Compound & Theory & Remark & Static k value \\
\hline
glassy germanium-arsenic-selenium (47 at.% Ge, 14 at.% As and 39 at.% Se) & ML-r2SCAN & a learned potential made the glass & 19 \\